However they are worded, all statements below give machine-learned estimates of the named method's results, not calculations or measurements. Some random noise has been added.

Q: What is the surrogate HSE06 hybrid DFT binding energy of the added interstitial for one cobalt atom in an interstitial position added to a cluster of four Al substituted next to a vacancy in diamond cubic Si (Fd-3m) (remark: all defects neutral)? A: 2.6 eV.
For a system consisting of a single lithium interstitial bound to a vacancy decorated with two Si on adjacent substitutional sites in diamond-cubic Ge (Fd-3m), the surrogate HSE06 hybrid DFT interstitial binding energy (relative to the existing neutral cluster and a distant neutral interstitial, positive if bound) is 1.58 eV.
Evaluating the total binding energy for a vacancy whose nearest neighbours include two In and two Te in diamond-cubic Ge (remark: all defects neutral) with surrogate HSE06 hybrid DFT gives 6.6 eV.
For the Mo_Ge-Pd_Ge associate in diamond-cubic germanium (Fd-3m, cubic), the association energy for neutral pair from neutral constituents (positive means attraction) at the surrogate HSE06 hybrid DFT level of theory is 0.8 eV.
For reference, the surrogate HSE06 hybrid DFT binding energy (positive if they attract) (between neutral defects) for the (F(i)–Va(Si)) defect complex in zincblende SiGe (ordered mixed crystal) is about 1.8 eV.
Next is the antimony (0001)-on-Mo-ended strontium molybdate(IV) (001) interface carrying carbon at a dose of 1.0e15 cm^-2 (remark: not checked against measurements), where surrogate r2SCAN meta-GGA puts the work of separation (relaxed, with the impurity staying on whichever surface gives the lower energy) at 0.86 J/m².
Result for interstitial zinc at an interface site in the a-Si0.6Ca0.4O1.16N0.29/SiGe (001) stack (remark: an idealized interface; a learned potential made the glass), surrogate r2SCAN meta-GGA level, best-site segregation energy: about -2.1 eV.
The value we adopt for the surrogate r2SCAN meta-GGA bulk-to-interface transfer energy (dopant energy at the best interface site minus that in the semiconductor) of beryllium at a site normally held by Si placed at the platinum-on-silicon (111) interface (remark: an idealized interface) is about -2.3 eV.
The surrogate HSE06 hybrid DFT number for the binding energy (positive if they attract) (between neutral defects) of the Zr–Mn complex (Zr(i)–Mn(i)) in diamond cubic Si is 1.3 eV.
Surrogate r2SCAN meta-GGA interfacial work of separation for tungsten (110) on Hf-ended hafnium diboride (0001) with fluorine at a coverage of 0.67 ML between them (remark: not checked against measurements): 0.1 J/m².
Our surrogate HSE06 hybrid DFT estimate of the E_bind (neutral defects, positive if bound) for the antimony–sulfur complex (Sb_Zn–Sᵢ) in wurtzite ZnO is 1.8 eV.
Surrogate HSE06 hybrid DFT | the Bi-O pair (Bi(As)–O(i)) in gallium arsenide | binding energy of the complex for neutral pair from neutral constituents (energy released on pairing) | -0.02 eV
Within the surrogate HSE06 hybrid DFT approximation, the binding energy (positive if bound) for neutral pair from neutral constituents for a substitutional tantalum impurity next to a substitutional silver impurity (Ta_Ge–Ag_Ge) in diamond-cubic germanium (Fd-3m, no. 227) takes the value about 1.3 eV.
The surrogate r2SCAN meta-GGA prediction for the best-site segregation energy of substitutional zinc on the Si site at the interface of Si3Ge (001) with an overlayer of a-Ga2O3 (remark: an idealized interface; a learned potential made the glass) is -1.2 eV.
Within surrogate r2SCAN meta-GGA, the interfacial segregation energy for phosphorus substituting for Ge located at the germanium (001)/nickel disilicide (fluorite type) boundary (remark: an idealized interface) comes to -1.04 eV.
